Surrogate-model predictions

TiO2 (I41/amd), interstitial Mn in charge state +2, anatase; estimated r2SCAN; migration barrier 0.81 eV
Y2O3 (Ia-3), mobile interstitial Ar [-2], bixbyite; ML-HSE06; long-range migration barrier 1.63 eV
SiC (F-43m), vacancy-mediated Co_C (V_C partner) in the +3 charge state, 3C; estimated r2SCAN; migration barrier 6.16 eV
TiSi2, Ca(Si) diffusing via V(Si), C54; surrogate r2SCAN; migration barrier 1.76 eV
GaAs (F-43m), mobile interstitial Pd in the 0 charge state, zinc-blende; estimated r2SCAN; hopping barrier for long-range diffusion 0.36 eV
Si3N4, P_i with charge +3, β-phase; ML-r2SCAN; hopping barrier for long-range diffusion 0.85 eV
zinc-blende ZnTe, -1 state of W on Zn moving with a neighbouring V_Zn; ML-r2SCAN; hopping barrier for long-range diffusion 1.74 eV
SiGe, interstitially diffusing Mn in the -1 charge state, ordered zinc-blende; ML-predicted r2SCAN; kinetic barrier to long-range diffusion 0.71 eV
ZnS, W_Zn–V_Zn complex, q = 0, zinc-blende; ML-predicted r2SCAN; migration barrier 1.87 eV
LiTaO3 (R3c), interstitial ruthenium diffusion, rhombohedral, charge +2; ML-HSE06; rate-limiting migration barrier 2.67 eV
SnO (P4/nmm), Br migration by the vacancy mechanism, tetragonal, on O's site, paired with a vacancy of O, charge +3; ML-predicted r2SCAN; energy barrier for diffusion (excluding formation) 1.57 eV
zinc-blende CdTe, Mo(i) [+3]; ML-predicted HSE06; diffusion barrier 1.36 eV
WS2 (P63/mmc), Pd interstitial in charge state +2, bulk 2H; ML-r2SCAN; migration barrier 0.99 eV
SiO2, Te_O with a neighbouring V_O in charge state +2, α-quartz; ML-estimated HSE06; energy barrier for diffusion (excluding formation) 4.03 eV
HfO2 (P21/c), Lu_i with charge +3, monoclinic; ML-estimated r2SCAN; activation energy for migration 2.45 eV
bixbyite In2O3, Ge(i) in the +4 charge state; ML-HSE06; energy barrier for diffusion (excluding formation) 1.55 eV